Learned estimates of DFT results for known or invented materials (not first-principles results)

Compound & Symmetry & Functional & Electron mass (along c) [m_e] \\
\hline
N3 Rb1 Ti1 Zr1 & Cmcm & ML-r2SCAN meta-GGA & 0.4 \\
As5 Co5 Nb4 & I-4 & ML-r2SCAN meta-GGA & 1.5 \\
CaTm2Se4 & I-42d & ML-r2SCAN+rVV10 & 0.6 \\
Fe2 Ge3 I16 In1 Mn1 & P-1 & ML-r2SCAN+U+rVV10 & 3 \\
Br5 Cs1 Rb4 & Immm & ML-r2SCAN+rVV10 & 0.4 \\
Cl2 Fe1 H12 N4 & Pna2$_1$ & ML-r2SCAN+rVV10 & 10 \\
C$_5$H$_4$N$_4$In & Ibam & ML-r2SCAN+rVV10 & 5 \\
Hg1 P2 & Pna2$_1$ & ML-r2SCAN meta-GGA & 0.4 \\
O2 Ra1 & I4/mmm & ML-r2SCAN meta-GGA & 0.8 \\
Al3 Eu1 O7 Sr1 & Cmm2 & ML-r2SCAN meta-GGA & 26 \\
Y3GaS6 & Cmc21 & ML-r2SCAN+rVV10 & 1.2 \\
Al1 Li2 Sc1 Se4 & Pmn2$_1$ & ML-r2SCAN+rVV10 & 3 \\
ZnCd(SeCN)4 & I-4 & ML-r2SCAN meta-GGA & 1.8 \\
Pr2 S5 Sn1 & Pnma & ML-r2SCAN meta-GGA & 0.4 \\
KSmPdO3 & C2/m & ML-r2SCAN meta-GGA & 7 \\
Rb2Hg3F8 & C2/m & ML-r2SCAN+U & 0.7 \\